{"compound": "GeSiSbTeSe glass (atomic ratio Ge:Si:Sb:Te:Se = 37:24:11:8:20)", "method": "ML-r²SCAN+D3", "remark": "a learned potential made the glass", "energy of formation per atom [eV per atom]": -0.02}
{"compound": "amorphous Al78Sc18Y4 oxide", "method": "ML-r2SCAN meta-GGA", "remark": "a learned potential made the glass", "energy of formation per atom [eV per atom]": -3.24}
{"compound": "a-Si–Ti–O (29.7 at.% Si, 3.7 at.% Ti and 66.7 at.% O)", "method": "ML-r2SCAN meta-GGA", "remark": "a learned potential made the glass", "energy of formation per atom [eV per atom]": -2.94}
{"compound": "amorphous Ge37Ga14Se49", "method": "ML-r²SCAN+D3", "remark": "a learned potential made the glass", "energy of formation per atom [eV per atom]": -0.23}
{"compound": "amorphous S84Ta11Al5 oxynitride with 27% N", "method": "ML-r2SCAN meta-GGA", "remark": "a learned potential made the glass", "energy of formation per atom [eV per atom]": -1.76}
{"compound": "SiAsSe glass (atomic ratio Si:As:Se = 7:56:37)", "method": "ML-r²SCAN+D3", "remark": "a learned potential made the glass", "energy of formation per atom [eV per atom]": -0.02}
{"compound": "Ge28.8Sc5.5O65.8 glass", "method": "ML-r2SCAN meta-GGA", "remark": "a learned potential made the glass", "energy of formation per atom [eV per atom]": -2.28}
{"compound": "Si28Al7.4O59.4N5.2 glass", "method": "ML-r2SCAN meta-GGA", "remark": "a learned potential made the glass", "energy of formation per atom [eV per atom]": -2.75}